Surrogate-model predictions

According to ML-HSE06, Be on Cd's site next to Br on Te's site in cubic CdTe has a binding energy (Fermi level at the valence band's top) of 0.01 eV.
According to ML-HSE06, a vacancy of O next to interstitial Ni in α-Al2O3 (remark: shallow levels aren't counted) has a depth of the +5/+4 level below the CBM of 8.06 eV.
At the ML-estimated HSE06 level, a complex of La on the Hf sublattice and a vacancy on the Hf sublattice at nearest-neighbour separation in ferroelectric orthorhombic HfO2 shows an energy released by the reaction La_Hf(-1) + v_Hf(-4) → La_Hf–v_Hf(-5) of -0.13 eV.
At the surrogate HSE06 level, the Cl_O-Te_O complex in β-Ga2O3 shows an association energy for Cl_O(+1) + Te_O(0) → Cl_O–Te_O(+1) of 0.15 eV.
At the estimated HSE06 level, As on Si's site next to interstitial Cu in diamond cubic Si (Fd-3m) (remark: shallow levels aren't counted) shows a charge transition level (+2/+1) below the conduction band minimum of 0.57 eV.
At the surrogate HSE06 level, the Sr-on-Al substitution next to Ag substituting for Al in wurtzite AlN (P63mc) (remark: shallow levels aren't counted) shows a +2/+1 thermodynamic level (from VBM) of 0.02 eV.
At the surrogate HSE06 level, As on Zn's site next to Si on Zn's site in cubic ZnSe shows a binding energy (positive if they attract) (between neutral defects) of 1 eV.
According to ML-predicted HSE06, B on In's site next to Sr on Zn's site in crystalline InGaZnO4, with Ga and Zn ordered in rows (remark: shallow levels aren't counted) has a ε(+2/+1) referenced to the valence band edge of 0.15 eV.
According to surrogate HSE06, La on W's site next to Sr on W's site in bulk 2H-WSe2 (remark: shallow levels aren't counted) has an energy of the -1/-2 transition below the conduction band bottom of 0.39 eV.
At the estimated HSE06 level, Cl on P's site next to interstitial Na in zinc-blende InP shows a binding energy (positive if they attract) (Cl_P(0) + Na_i(+1) → Cl_P–Na_i(+1)) of 0.14 eV.
According to ML-estimated HSE06, S substituting for N in the first coordination shell of the Te-on-N substitution in wurtzite GaN has a neutral complex dissociation energy of -0.39 eV.
At the surrogate HSE06 level, one S atom in place of a host O atom and substitutional Nb on the Si site on neighbouring sites in α-quartz SiO2 shows a stabilization energy of the pair in Nb_Si(0) + S_O(0) → Nb_Si–S_O(0) of 0.65 eV.